cesium rubidium aluminum sulfide (CsRb2AlS3) (C2/m, #12); ML-r2SCAN and r2SCAN+rVV10; electronic permittivity 3.27
Zn4P6ON12 (I-43m); ML-r²SCAN; electronic permittivity 4.23
nickel gallium fluoride (NiGa2F12) (P-1, #2); ML-r2SCAN+U+rVV10 and HSE06; electronic permittivity 2.76
C8H10O8P2U (P2_1/c, #14); ML-r²SCAN; electronic permittivity by r2SCAN 2.92
Bi2NiSiS6 (P2_1/c, #14); ML-r2SCAN and r2SCAN+rVV10; electronic permittivity 10.0
Ag2BeSiSe4 (I-42m, #121); ML-r²SCAN; electronic permittivity by r2SCAN 6.95
GeTa4O10 (P-1); ML-HSE06, on the structure from r2SCAN+U; electronic permittivity 6.08
sodium antimonite (C2/m, #12); ML-HSE06; electronic permittivity 3.84
Y2CaPtO6 (P21/c); ML-HSE06; electronic permittivity 4.36
GaFeAg2O4 (P321); ML-r²SCAN; electronic permittivity by r2SCAN 6.30
sodium protactinium oxide (NaPa3O8) (I4/mmm, #139); ML-r²SCAN; electronic permittivity by r2SCAN 5.12
Li2GeTe3 (P6_1, #169); ML-r²SCAN; electronic permittivity by r2SCAN 6.90
Al4In4Te6SeS (C2/m, #12); ML-r²SCAN; electronic permittivity by r2SCAN 8.6
Sr2LaSbO6 (Fm-3m); ML-r2SCAN+U and HSE06; electronic permittivity 3.60
Zn4GeO6 (I-42d, #122); ML-r²SCAN; electronic permittivity by r2SCAN 3.78
gadolinium titanium oxide (Gd2Ti4O11) (P6_3/m, #176); ML-HSE06, on the structure from r2SCAN; electronic permittivity in HSE06 4.74